ML-r²SCAN predicts that Ca2NiBi2 in C2/m has a lowest of the three principal unscreened plasma energies of 2.09 eV.
ML-r²SCAN gives Y4Ga2Sn4Pt7 in Pnma an interband ε2 at 1 eV of 28.7.
ML-r²SCAN predicts that trigonal Ti3PtCo2 in P-3m1 has a vl of 5.41 km s⁻¹.
ML-r²SCAN gives orthorhombic Ta3CrB7 in Cmcm a Fermi-level spin polarization of 4 %.
ML-r²SCAN predicts that monoclinic La15Gd4Y6Sb4As6 in C2/m has a K of 52 GPa.
ML-r²SCAN+U predicts that Ni8As3PO24 in Fm-3m has a splitting between the top valence band and the next same-spin band of 0.006 eV.
ML-r²SCAN predicts that orthorhombic TmTa3NbTlV4 in Pmmm (remark: probably metallic, and in good metals electrons carry most of the heat) has a minimum lattice thermal conductivity κ_min of 0.679 W m⁻¹ K⁻¹.
ML-r²SCAN predicts that tetragonal Mo4Co in I4/m has a reflectivity at 550 nm of 62.4 %.
ML-r²SCAN predicts that TlCoNbSe3 in P21/m has a transverse sound velocity of 1.65 km s⁻¹.
ML-r²SCAN predicts that Mn6V3Si5Ni3P13 in C2/m has a maximum local spin magnetic moment μ_spin within a sphere of 2.18 μB.
ML-r²SCAN gives orthorhombic La3RhHf3 in Imm2 an interband ε2 at 1.25 eV of 38.6.
ML-r²SCAN gives rhombohedral KHF2 in R-3m (300 K) a four-phonon percentage of the total scattering rate of heat-carrying phonons of 38.0.